Output of a DFT surrogate for known or invented materials (not simulated directly).

Calculations on AuCs4CuMg2S4 in P42/mnm, tetragonal with ML-r2SCAN+rVV10 shifted to the HSE06 gap yield a predicted optical absorption onset relative to Eg of 0.431 eV. With ML-r2SCAN+U shifted to the HSE06 gap, we obtain for lithium zinc silicate in Pnma, orthorhombic a predicted optical absorption onset relative to Eg of 0.372 eV. Calculations on FrO4Pu in P21/c, monoclinic with ML-r2SCAN shifted to the HSE06 gap yield a predicted optical absorption onset relative to Eg of 0.140 eV. With ML-r2SCAN+rVV10 shifted to the HSE06 gap, we obtain for BSe3Sr in R32, rhombohedral a predicted optical absorption onset relative to Eg of 0.220 eV.